Estimates, from a fitted model

Parameter used for Cs2Sn3C3H3S4O6 — ML-estimated volume per atom: 18.17 Å³